Estimates for ideal, clean interfaces

Compound  Method  Work of separation (WoS) [J m-2]
Im-3m Mo(110) on Im-3m W(111)  ML-predicted r2SCAN+rVV10  5.13